Approximate values: calculated results with some random noise added.

The (0/2−) level relative to the valence band maximum that approximate PBE0 assigns to a nearest-neighbor Al_Zr–Y_Hf pair in ordered Hf0.5Zr0.5O2 (Pc, monoclinic, long-range-ordered alloy) is about 1.40 eV.
Within approximate PBE0, the (0/−) level relative to the valence band maximum for a nearest-neighbor La_Hf–Nb_Hf pair in monoclinic hafnium oxide comes to about 4.72 eV.
For the (2+/+) level relative to the valence band maximum of a nearest-neighbor As_N–B_Ga pair in α-gallium nitride, approximate r²SCAN yields about -0.6 eV.
If approximate r²SCAN is used for a nearest-neighbor Ca_Ga–Ti_Ga pair in beta-gallium oxide (remark: at or just beyond a band edge in HSE06), the resulting (0/−) level relative to the valence band maximum is 3.4 eV.
Within the approximate r²SCAN approximation, the (+/−) level relative to the valence band maximum for a nearest-neighbor v_O–H_i pair in rutile germanium dioxide (P4_2/mnm, tetragonal) (remark: the atom fills the vacancy; at or just beyond a band edge in HSE06) takes the value about 3.19 eV.
[approximate r²SCAN] The (−/4−) level relative to the valence band maximum for a nearest-neighbor Mg_Ti–Mg_Ti pair in anatase titanium dioxide (I4_1/amd, tetragonal) (remark: the host may rearrange around Mg_Ti–Mg_Ti(-1)) is about 0.2 eV.
